# Machine-learning estimates for materials that may not exist (not simulated directly)

SnAu5Zn [Imm2, orthorhombic] by ML-DFT-r2SCAN → bulk modulus B0 115 GPa
Ca7Zn3Ga11Cu25 [P4/mmm, tetragonal] by ML-DFT-r2SCAN → bulk modulus B0 90 GPa